Surrogate-model predictions

We ran estimated r2SCAN+rVV10 on the ZrTe<sub>2</sub>(0001)/Ge<sub>2</sub>As<sub>2</sub>Te<sub>5</sub>(0001) interface (remark: this method failed a lab check: work of separation) and found that its work of separation W<sub>sep</sub> is 0.3 J m-2.
We ran estimated r2SCAN+rVV10 on the VB(010)/monoclinic Ga<sub>2</sub>O<sub>3</sub>(100) interface (remark: this method failed a lab check: work of separation) and found that its work of separation W<sub>sep</sub> is 2.9 J m-2.